## trigonal BaCaZn2Sn2 [P-3m1]
ML-DFT (r2SCAN) results
shear modulus: 33 GPa

## trigonal CaSb2O6 [P-31m]
ML-DFT (r2SCAN) results
shear modulus: 58 GPa